# Properties predicted by machine learning for real and hypothetical materials (not simulated directly)

When V$_{3}$Ge$_{10}$Bi$_{2}$O$_{25}$ (P-4m2, #115) is calculated with ML-DFT-r2SCAN, the G is 44 GPa.

When CuGeTe$_{4}$ (C2/m, #12) is calculated with ML-r2SCAN+rVV10, the G is 20 GPa.

When Y5In3 (I4/mcm) is calculated with ML-DFT-r2SCAN, the G is 30 GPa.

We ran ML-DFT-r2SCAN on Sc4MgRh2Pd (R-3m) and found that its G is 38 GPa.

When Ta$_{3}$Fe$_{7}$NiSi (P3m1, #156) is calculated with ML-DFT-r2SCAN, the G is 103 GPa.

We ran ML-DFT-r2SCAN on Mg$_{5}$Am$_{2}$O$_{12}$ (C2/m, #12) and found that its G is 54 GPa.

We ran ML-DFT-r2SCAN on Cs$_{8}$Hf$_{2}$Sn$_{2}$Ti$_{11}$GeO$_{35}$U (P1, #1) and found that its G is 20 GPa.

When BaCuO2 (P42/mmc) is calculated with ML-r2SCAN+U, the G is 47 GPa.